Output of a DFT surrogate (not simulated directly).

[ML-r2SCAN+rVV10 with HSE06 band edges] rhombohedral perovskite-type LaAlO3(10−14) covered by Ni(001): n-type Schottky barrier = 1.62 eV
[ML-r2SCAN+rVV10] amorphous Fe76Nb14Zn10 oxide (remark: a learned potential made the glass): Young's modulus (Y) = 96 GPa
[ML-r2SCAN+rVV10 with HSE06 band edges] fcc Pd(111) contact to tetragonal PdSe(001) (remark: this method failed a lab check): n-type Schottky barrier = 0.19 eV
[ML-r2SCAN+U] GaV2O4 [Cm]: effective mass of holes = 5.0 m_e
[ML-rev-vdW-DF2] SeS2Cl6 [P-1]: predicted band gap = 1.88 eV
[an ML model of a dielectric-dependent hybrid + spin-orbit coupling] junction between BiScO3 and BiAl0.5Lu0.5O3 (substrate: K0.5Na0.5NbO3(001)) (remark: this method failed a lab check): conduction band discontinuity ΔE_c (positive if higher in the second layer) = -0.30 eV
[ML-HSE06 + spin-orbit coupling] junction between MgS and Al0.125Ga0.875As0.25P0.75 (substrate: GaAs(001)) (remark: this method failed a lab check): valence band discontinuity ΔE_v (positive if higher in the first layer) = -2.22 eV
[ML-HSE] CdSc2TiO6 [P2_1/c]: electronic contribution to the dielectric constant = 4.69